Estimates, from a fitted model

# ML-estimated band gap [electron-volts]; ML-estimated incompressibility [GPa]; ML-estimated volume per atom V₀ [Å³]; ML-estimated formation enthalpy [eV/atom]
Mg2SrP2 is 2.09, 55, 23.2, -1.13
Ag3RbSe1.7S0.3 is 0.99, 35.7, 24.8, -0.50
Mg3Ca2Cu4O9 is 1.28, 116, 10.64, -2.08
Cs2LiYI6 is 4.14, 13.3, 42.4, -1.71
Co1.9Fe0.1O3 is 1.35, 214, 9.23, -1.28
La0.6Y0.4H3 is 2.19, 71, 10.62, -0.61
EuYCuO3 is 2.11, 102, 15.00, -2.92
F8La0.5Pr0.5Sb is 6.36, 33.6, 15.50, -3.15
Y0.9Er0.1O1.4H0.2 is 5.10, 137, 13.59, -3.61
MgPd3O6 is 0.98, 186, 10.83, -1.00
Na0.8546Li0.0264In5.544Se7.575 is 1.63, 38.3, 26.7, -0.69
K3LiCr2H12O14 is 3.07, 21.9, 11.28, -1.41
Cd0.98Zn0.02Te (F-43m) is 1.52, 41.4, 33.1, -0.50
TlH4NI4 is 2.20, 9.8, 26.0, -0.31
Ta11(LiSe15)2 is 0.66, 43.7, 23.5, -0.81
Li5Fe3Ge3RuO15 is 2.16, 113, 10.69, -1.94